Properties predicted by machine learning for materials that may not exist.

Compound & Method & Interface energy [J/m²] \\
\hline
La/ZnTe(110) interface & ML-DFT-r2SCAN & -3.61 \\
ZrH/AlN(000-1) interface & ML-DFT-r2SCAN & 1.42 \\
HfC/Ga2AsSb(001) interface & ML-DFT-r2SCAN & 0.95 \\
TiAl on 4H-SiC(000-1) & ML-DFT-r2SCAN & 0.72 \\